ML-r²SCAN predicts that amorphous Sr43Al43Si14 oxide (remark: a learned potential made the glass) has a static dielectric constant of 10.